Machine-learning estimates, not calculations

Q: What does ML-predicted r2SCAN+rVV10 give for β-WP<sub>2</sub>(010)/orthorhombic MgGeN<sub>2</sub>(120) (remark: this method failed a lab check: work of separation)?
A: The work of separation is 2.43 J/m².

Task: estimate the ML-predicted r2SCAN+rVV10 result for tetragonal Fe<sub>2</sub>B(101)/chalcopyrite-type CuPN<sub>2</sub>(110) (remark: this method failed a lab check: work of separation).
Answer: work of separation 2.74 J/m²